Learned estimates of DFT results.

LaAlO3 (Pnma), (001) surface plane, from the bulk band edges by ML-r2SCAN => ionization potential 6.6 eV
BiGaO2(CO3) (C2/m), (20-3) surface plane, from the bulk band edges by ML-r2SCAN => ionization potential 7.2 eV